Surrogate-model predictions

Compound & Space group & Case & Theory & Remark & Result \\
\hline
wurtzite GaN & - & Zn occupying one Ga site paired with substitutional Y on the Ga site at nearest-neighbour distance & ML-HSE06 & - & association energy for Y_Ga(0) + Zn_Ga(0) → Y_Ga–Zn_Ga(0) 0.12 eV \\
4H-SiC & P63mc & Cr_i defect and one Al atom in place of a host Si atom side by side & ML-HSE06 & shallow levels aren't counted & transition level below conduction band (0/-1) 0.12 eV \\